Predictions of a model fitted to DFT for possibly hypothetical materials (not first-principles results)

dizinc titanate (P4<sub>3</sub>22, #95), O diffusion via vacancies, ion charge: -2, path: the easiest by ML-HSE06 on a learned potential's paths → E<sub>m</sub> 0.8 eV
SrTa3N4 (I4/mmm), (110) surface by ML-RPBE → RPBE-calculated adsorption energy E<sub>ads</sub> for CO -1.4 eV
Al<sub>2</sub>SeF<sub>4</sub> (P2<sub>1</sub>, #4) by ML-HSE06 hybrid DFT → estimated E<sub>gap</sub> 4.1 eV
ordered K<sub>0.5</sub>Rb<sub>1.5</sub>FeC<sub>4</sub>O<sub>4</sub> (Pm, #6), V<sub>C</sub> defect by ML-r2SCAN with HSE06 band edges (remark: further charges may be stable) → transition level ε(0/1-) measured from the VBM 2.2 eV
NiRu8W (Cmcm), (010) surface by an ML model of the study of adsorption in HSE06+D4 (starting from r2SCAN's structures) → energy of adsorption of COOH from the D4-corrected HSE06 hybrid functional -1.6 eV
Mg<sub>2</sub>Pd<sub>2</sub>Bi (P4/mbm, #127) by ML-r2SCAN meta-GGA → Drude plasma frequency 5.7 eV
Th<sub>5</sub>MgZr<sub>5</sub>Fe(311) surface (Cmmm, #65) by ML-r2SCAN meta-GGA → work function φ 3.4 eV
LaPtP (P-62m) by ML-r2SCAN meta-GGA → formation energy per atom -1.4 eV per atom
ordered KTa<sub>0.5</sub>Nb<sub>0.5</sub>O<sub>2</sub> (Pmma, #51), O<sub>i</sub> defect by ML-HSE06 hybrid DFT (remark: further charges may be stable) → transition level ε(1+/0) measured from the VBM 0.0 eV
Mg3W2H18 (P-3), (0001) surface by an ML model of the study of adsorption in HSE06 (starting from r2SCAN's structures) → hydrogen adsorption energy calculated with the HSE06 hybrid functional 1.2 eV
ZrAu<sub>2</sub>Al<sub>2</sub> (I222, #23) by ML-r2SCAN meta-GGA → estimated E<sub>gap</sub> 0.0 eV
radium diiodide(010) surface (Pbca, #61) by ML-r2SCAN meta-GGA → E<sub>surf</sub> 0.2 J m⁻²